Rough figures, taken from calculations and perturbed at random

approximate HSE run on monoclinic HfO2 (space group P21/c), Ba on Hf's site next to C on O's site finished: association energy (isolated defects minus complex) for Ba(Hf) (q = -2) + C(O) (q = -2) → (Ba(Hf)-C(O)) (q = -4) = -1.57 eV